# Approximate values from a learned model for known or invented materials (not simulated directly)

formula; symmetry; functional; bulk modulus [GPa]
Ba4SSi3; P2/c; ML-r2SCAN+rVV10; 36
Co5Mn3ScSi4; Fddd; ML-GGA-PBEsol; 211
Ca2F20Ga3K3Sr2; Cmmm; ML-r²SCAN; 59
K3Mg2NaO8Si2; P-4; ML-r2SCAN+rVV10; 70